Estimated by a model fitted to DFT

[ML-predicted r2SCAN+rVV10] P6/mmm YCo5(0001) on R-3m MgAl2Se4(0001) (remark: this method failed a lab check: work of separation): ideal work of separation = 0.96 J m⁻²
[ML-predicted r2SCAN+rVV10] R-3m Pt3Te4(0001) on Pnma SrGd2O4(100) (remark: this method failed a lab check: work of separation): ideal work of separation = 0.44 J m⁻²
[ML-predicted r2SCAN+rVV10] Fd-3m Si(100) on I41/a CaMoO4(001): ideal work of separation = 1.49 J m⁻²
[ML-predicted r2SCAN+rVV10] iron(110) (Im-3m) on top of magnesium silicon arsenide (101) (I-42d) (remark: this method failed a lab check: work of separation): ideal work of separation = 2.4 J m⁻²
[ML-predicted r2SCAN+rVV10] calcium metaantimonate (10-12) (P-31m) on top of potassium trisulfide (010) (Cmc21): ideal work of separation = 0.88 J m⁻²
[ML-predicted r2SCAN+rVV10] P-62m Pd2Si(11-21) on Pm-3m LaMg(111): ideal work of separation = 2.56 J m⁻²
[ML-predicted r2SCAN+rVV10] cobalt disulfide (100) (Pa-3) on top of germanium(110) (Fd-3m) (remark: this method failed a lab check: work of separation): ideal work of separation = 1.01 J m⁻²
[ML-predicted r2SCAN+rVV10] thallium(0001)/Sn-terminated titanium tin carbide (0001) interface (remark: this method has passed no lab check, and failed one on pairs that react): ideal work of separation = 1.18 J m⁻²
[ML-predicted r2SCAN+rVV10] potassium fluoride (100) (Fm-3m) on top of copper aluminum oxide (01-12) (R-3m): ideal work of separation = 0.61 J m⁻²
[ML-predicted r2SCAN+rVV10] yttrium(0001)/calcium fluoride (111) interface (remark: this method failed a lab check: a work of adhesion's change between two substrates): ideal work of separation = 0.72 J m⁻²
[ML-predicted r2SCAN+rVV10] Zr2InN(0001) (P63/mmc) on top of germanium dioxide (10-10) (P3121) (remark: this method failed a lab check: work of separation): ideal work of separation = 4.27 J m⁻²
[ML-predicted r2SCAN+rVV10] chromium tetraboride (101) (Pnnm) on top of lanthanum stannate (100) (Fd-3m) (remark: this method failed a lab check: work of separation): ideal work of separation = 1.68 J m⁻²
[ML-predicted r2SCAN+rVV10] PtCoO2(0001) (R-3m) on top of tantalum ditelluride (20-1) (C2/m): ideal work of separation = 2.53 J m⁻²
[ML-predicted r2SCAN+rVV10] iron disilicide (010) (Cmce) on top of yttrium orthosilicate (11-1) (C2/c): ideal work of separation = 1.26 J m⁻²
[ML-predicted r2SCAN+rVV10] Cmcm ZrSi2(010) on I-42m NiSi3P4(100) (remark: this method failed a lab check: work of separation): ideal work of separation = 2.54 J m⁻²
[ML-predicted r2SCAN+rVV10] P42/mnm RuO2(101) on Pm-3m RbCaF3(100) (remark: this method failed a lab check: work of separation): ideal work of separation = 0.98 J m⁻²
[ML-predicted r2SCAN+rVV10] Sb2Te(0001) (P-3m1) on top of silicon(111) (Fd-3m) (remark: this method failed a lab check: work of separation): ideal work of separation = 1.23 J m⁻²
[ML-predicted r2SCAN+rVV10] Sr2Nb5O9(001) (P4/mmm) on top of titanium dioxide (100) (P42/mnm) (remark: this method failed a lab check: work of separation): ideal work of separation = 1.68 J m⁻²
[ML-predicted r2SCAN+rVV10] gallium antimonide (111)B (F-43m) on top of PdP2O6(210) (Pmna): ideal work of separation = 1.08 J m⁻²
[ML-predicted r2SCAN+rVV10] TiIr3(100) (Pm-3m) on top of gold(I) bromide (001) (P42/ncm) (remark: this method failed a lab check: work of separation): ideal work of separation = 1.11 J m⁻²
[ML-predicted r2SCAN+rVV10] Ti3O(0001) (P-31c) on top of silica(101) (P41212) (remark: this method failed a lab check: work of separation): ideal work of separation = 3.43 J m⁻²
[ML-predicted r2SCAN+rVV10] silver gallium selenide (101) (I-42d) on top of ruthenium diantimonide (010) (Pnnm): ideal work of separation = 0.72 J m⁻²
[ML-predicted r2SCAN+rVV10] VRh3(110) (Pm-3m) on top of cesium hydride (100) (Fm-3m) (remark: this method failed a lab check: work of separation): ideal work of separation = 1.52 J m⁻²
[ML-predicted r2SCAN+rVV10] Fm-3m KI(100) on Fm-3m SrSe(100): ideal work of separation = 0.23 J m⁻²
[ML-predicted r2SCAN+rVV10] R-3m Th3N4(01-15) on Pna21 ZnSiN2(100): ideal work of separation = 1.88 J m⁻²
[ML-predicted r2SCAN+rVV10] BaPd(111) (Cmcm) on top of hafnium monosilicide (110) (Pnma): ideal work of separation = 1.91 J m⁻²
[ML-predicted r2SCAN+rVV10] P-6m2 MoP(10-11) on R-3m KNdS2(10-11) (remark: this method failed a lab check: work of separation): ideal work of separation = 1.01 J m⁻²
[ML-predicted r2SCAN+rVV10] iron(110)/rhenium trioxide (110) interface (remark: this method has passed no lab check, and failed one on pairs that react): ideal work of separation = 1.5 J m⁻²
[ML-predicted r2SCAN+rVV10] iridium oxide (101) (P42/mnm) on top of lanthanum oxide (0001) (P-3m1) (remark: this method failed a lab check: work of separation): ideal work of separation = 1.83 J m⁻²
[ML-predicted r2SCAN+rVV10] AuSn(0001) (P63/mmc) on top of HfRu(110) (Pm-3m): ideal work of separation = 2.97 J m⁻²
[ML-predicted r2SCAN+rVV10] I4/mcm Cr5B3(101) on P-4m2 AlGaAs2(001) [zincblende (100)] (remark: this method failed a lab check: work of separation): ideal work of separation = 3.08 J m⁻²
[ML-predicted r2SCAN+rVV10] Ti4O5(001) (I4/m) on top of tristrontium silicate (101) (P4/ncc) (remark: this method failed a lab check: work of separation): ideal work of separation = 1.79 J m⁻²